Surrogate-model predictions for materials that may not exist.

ML-r²SCAN run on Zn2MgSc2 (P4/mbm) finished: states at the Fermi level = 0.674 per eV per atom